At the ML-r²SCAN+rVV10 level, amorphous Zn57Ga20In12Fe11 oxide (remark: a learned potential made the glass) shows a mass density ρ_m of 5.62 g/cm³.
At the ML-r²SCAN+rVV10 level, non-crystalline As23Te52Se25 (at.%) (remark: a learned potential made the glass) shows a mass density ρ_m of 5.21 g/cm³.
At the ML-r²SCAN+rVV10 level, amorphous In58Zn30Sn12 oxide (remark: a learned potential made the glass) shows a mass density ρ_m of 6.57 g/cm³.
According to ML-r²SCAN+rVV10, non-crystalline Mg12Ge23Se65 (at.%) (remark: a learned potential made the glass) has a mass density ρ_m of 4.10 g/cm³.